DyMoH14C3S4N2 (P-1, No. 2) | ML-HSE (remark: 4f levels left out) | predicted band gap: 2.3 eV
V8Zn14In7Sb7Ru (R3m, No. 160) | ML-HSE | predicted band gap: 0.0 eV
CuAl2O4 (copper aluminate) (I41/amd, No. 141) | ML-HSE | predicted band gap: 2.9 eV
DyBO3 (dysprosium borate) (R-3c, No. 167) | ML-HSE (remark: 4f levels left out) | predicted band gap: 6.9 eV
Na14PH18Ru3Au (P-1) | ML-HSE | predicted band gap: 2.1 eV
Zn2InO2N (R3m) | ML-HSE | predicted band gap: 1.5 eV
Ca6HfS8 (Fm-3m) | ML-HSE | predicted band gap: 3.4 eV
CaV3NiO9 (Amm2, No. 38) | ML-HSE | predicted band gap: 2.1 eV
Na2CdSiO4 (I-42m, No. 121) | ML-GW (G0W0@r²SCAN) | predicted band gap: 5.0 eV
ZrTaNi2SnGa (P-4m2, No. 115) | ML-DD-RSH-CAM with spin-orbit coupling | predicted band gap: 0.5 eV
AgGe2BSb4 (I-4, No. 82) | ML-HSE | predicted band gap: 0.0 eV
Ti(SO4)2 (titanium(IV) sulfate) (C2/m, No. 12) | ML-HSE | predicted band gap: 3.8 eV
CuSc3O6 (P2/c, No. 13) | ML-HSE | predicted band gap: 2.3 eV
Cs2MoSe4 (Pnma, No. 62) | ML-DD-r²SCANH | predicted band gap: 2.4 eV
Mn2CuBi2 (R-3m) | ML-HSE | predicted band gap: 0.0 eV
Yb4Y2Ge3S12 (Im-3) | ML-HSE | predicted band gap: 1.5 eV
TiMn2Ag4S6 (P63, No. 173) | ML-HSE | predicted band gap: 2.1 eV
Hf3Ti2V3Si2H10Pb5 (I4/mcm, No. 140) | ML-HSE | predicted band gap: 0.0 eV
Pt2GeO6 (Pmn21) | ML-HSE | predicted band gap: 2.2 eV
Sr3Ti3Ge4S12O5 (Pnnm, No. 58) | ML-HSE | predicted band gap: 2.2 eV
CoRuSiP (Pmc21, No. 26) | ML-HSE | predicted band gap: 0.0 eV
Cs8CdHg3F16 (P21, No. 4) | ML-HSE | predicted band gap: 4.3 eV
Ba3B2O6 (P1) | ML-HSE | predicted band gap: 5.3 eV
RbThS4 (P21/c, No. 14) | ML-HSE | predicted band gap: 2.6 eV
Y3RhO (Cmcm, No. 63) | ML-HSE | predicted band gap: 0.0 eV
ordered AlP0.5As0.5 (I-42d, No. 122) | ML-DD-r²SCANH with spin-orbit coupling | predicted band gap: 2.3 eV
H6RhC7N3 (P21/m, No. 11) | ML-DD-RSH-CAM with spin-orbit coupling | predicted band gap: 5.2 eV
K5IrO6 (C2/m, No. 12) | ML-HSE | predicted band gap: 1.1 eV
AlIrSb2O8 (Cmm2, No. 35) | ML-HSE | predicted band gap: 1.8 eV
Tl4Sb4TeSe7 (R3m, No. 160) | ML-G0W0 with spin-orbit coupling | predicted band gap: 0.4 eV
K3RbRuBr3Cl6 (C2/m, No. 12) | ML-HSE | predicted band gap: 1.4 eV
NaGdSc2Se2S2 (P4mm, No. 99) | ML-HSE | predicted band gap: 0.0 eV